Approximate values: calculated results with some random noise added.

For the Cmcm CaPtO3(001)/Fm-3m SrTe(100) interface, approximate r²SCAN+rVV10 with HSE06 band edges gives the CBM of CaPtO3 relative to SrTe as -0.9 eV.
Property: segregation energy E_seg from the bulk; system: B replacing Ge at site 6 of an amorphous Ti0.50(Si,Ge)0.50 film in contact with Si0.5Ge0.5 (sample 4, coordination: 7 Ti, 1 Ge, 1 Si); approximate HSE06 with spin–orbit coupling value: about -0.46 eV.
The value we adopt for the approximate HSE06 highest TS energy among impurity hops of S migration by the vacancy mechanism in Al2O3 (R-3c, corundum, on O's site, paired with a vacancy of O, charge +2) is 2.80 eV.
According to approximate r²SCAN (VASP, unrelaxed, spin orbit: False), the segregation energy E_seg from the bulk for interface sample 2 of amorphous Ni0.50(Si,Ge)0.50 on Si0.5Ge0.5 with Ge replaced by Sn in layer 3 (site 4, 4-fold coordinated by Si) equals about -0.04 eV.
Within the approximate HSE06 approximation, the E_bind (positive if bound) for neutral pair from neutral constituents for B on C's site next to Si on C's site in C (Fd-3m) takes the value about 0.0 eV.
Turning to the (V_O + Si_Al) complex in α-Al2O3 (R-3c) (remark: Si_Al–v_O can rearrange into a lower defect), the approximate HSE06 metastable (+1/0) charge transition level below the CBM amounts to about 1.34 eV.
The table lists the approximate r²SCAN+rVV10 work per unit area to separate the interface into two free surfaces for a Fm-3m SrSe(100)/Cm B4C(010) junction as 1.02 J/m2.
The approximate r²SCAN prediction for the energy to transfer the dopant from the Al0.25Ga0.75As interior to the interface of Te replacing As at the interface between Al0.25Ga0.75As and the GaAs(001) substrate (1.56×10¹⁴ per cm²) is about 0.02 eV.
